Values estimated by a neural network for materials that may not exist (not first-principles results):

monoclinic Al2Zn2O5 in C2/m
functional: ML-HSE06, on the structure from r²SCANh
high-frequency dielectric constant (HSE06): 3.19

Fe0.62Co0.19P0.19 metallic glass
functional: ML-DFT (r2SCAN)
remark: a learned potential made the glass; the modulus is about 15% above a fully relaxed glass's
Young's modulus: 152 GPa